Within ML-r²SCAN, LiAcSbH (P3m1) is found to have a hole mass (in the ab plane) of 0.61 m_e.

Within ML-r²SCAN+rVV10, the Y(0001)/Pt-terminated PtCoO2(0001) interface is found to have a spacing of 2.03 Å.

Within ML-r²SCAN, Sc3BiVSe (P21/m) is found to have an interband ε2 (1 eV) of 18.9.

Mg2ZnSn (P4/mmm) was studied in ML-r²SCAN, where its unscreened plasma energy of free electrons equals 8.48 eV.

CsK2LiCl4 (Cmcm) was studied in ML-r²SCAN + SOC, where its valence spin splitting equals 0.00 meV.

Within ML-r²SCAN+rVV10, SrMgSi2S6 (I4/mcm) (at 300 K) is found to have a frequency below which heat is carried (50%) of 44.9 cm-1.

Se-site O in HfSe3 (hafnium triselenide) (P21) (in the growth that favours it most) was studied in ML-r²SCAN+rVV10 with HSE06 band edges (remark: further charges may be stable), where its formation energy with Fermi level at valence band top (charge +2) equals 2.22 eV.

Sr4GaSnGe2 (C2) was studied in ML-r²SCAN, where its density equals 4.58 g/cm³.

Within ML-r²SCAN+rVV10, Cd2Al6Hf2AsP9 (P1) is found to have a cohesive energy of 4.34 eV/atom.

FeTaSe4 (Cm) was studied in ML-r²SCAN+rVV10, where its resistivity times mean free path equals 121 ×10⁻¹⁶ Ω m².

FeCuGaGe (F-43m) was studied in ML-r²SCAN, where its largest atomic moment equals 2.30 μB.

Within ML-r²SCAN+U, Y2CrOsO7 (Imma) is found to have a universal anisotropy index of 0.049.

NaBaAs (P-62m) was studied in ML-r²SCAN+rVV10, where its hole mass (along c) equals 0.200 m_e.

Within ML-r²SCAN+rVV10, Fm-3m HfN(100) on Fm-3m HoS(100) is found to have a contact potential of -0.16 eV.

Within ML-r²SCAN, Ca8Hf3Al2Co3Tc3Sn9 (P63/mmc) is found to have a resistivity times mean free path of 45.2 ×10⁻¹⁶ Ω m².

V3Mo3Ge2 (R32) was studied in ML-r²SCAN, where its mean sound speed equals 4.28 km/s.